Estimated by a model fitted to DFT

compound  theory  remark  work of separation [J/m2]
P21/c molybdenum dioxide (010)/Pm-3m CuAu3 (111) stack  estimated r2SCAN+rVV10  -  1
P-62m Pt2Ge (10-11)/P2/c scandium niobate (11-1) stack  estimated r2SCAN+rVV10  this method failed a lab check: work of separation  1.06
P42/mnm iridium oxide (100)/P6/mmm iron monostannide (10-10) stack  estimated r2SCAN+rVV10  -  3.12
Pm-3m Pd3Sn (100)/P21/c Pt5Se4 (001) stack  estimated r2SCAN+rVV10  -  2.14
barium (110) bonded to N-ended antiperovskite-type Ti3AlN (111)  estimated r2SCAN+rVV10  this method has passed no lab check, and failed one on pairs that react  1.82
Pnma SrNbO3 (010)/Pnma lanthanum indate (001) stack  estimated r2SCAN+rVV10  this method failed a lab check: work of separation  2.46
Fm-3m gold (111)/Fm-3m nickel (110) stack  estimated r2SCAN+rVV10  -  3.25
TiAl(101) on Si-ended V3Si(111) (A15 structure)  estimated r2SCAN+rVV10  this method has passed no lab check, and failed one on pairs that react  3.5
P4/nmm TaMoN (001)/P4/nmm AgLaOS (001) stack  estimated r2SCAN+rVV10  this method failed a lab check: work of separation  1.16
Pmn21 tungsten ditelluride (001)/I41/a SrAu2O4 (100) stack  estimated r2SCAN+rVV10  this method failed a lab check: work of separation  0.68
Cmcm Zr3AlN (001)/Pnma strontium zirconate (001) stack  estimated r2SCAN+rVV10  this method failed a lab check: work of separation  2
P4/mbm V3B2 (100)/P-3m1 lanthanum oxysulfide (0001) stack  estimated r2SCAN+rVV10  this method failed a lab check: work of separation  1.71